{"compound": "TbCo4Al8", "space_group": "I4/mmm", "method": "ML-r²SCAN", "modulus of rigidity [GPa]": 93}
{"compound": "C12H14CoN4O5Se2", "space_group": "P-1, #2", "method": "ML-r2SCAN+rVV10", "modulus of rigidity [GPa]": 8.0}